ML estimates (not calculations):

We ran ML-r2SCAN+rVV10 on the (110) surface of BeHgSi2Sb4 (space group I-4) and found that its ionization potential (IP) is 4.9 eV.
We ran ML-r2SCAN+rVV10 on C2/c Y2MoO6(010) on P63/mmc MgMoN2(0001) (remark: this method failed a lab check) and found that its work of separation W_sep is 2.0 J/m².
We ran ML-r2SCAN on a neutral nitrogen-site vacancy (V_N) in rhombohedral GaSc2N3 (space group R3m, #160) (N-rich limit) and found that its E_f is 2.4 eV.
We ran ML-r2SCAN on Ba3SrGe4P8 (space group C2/c) and found that its electronic contribution to the dielectric constant is 9.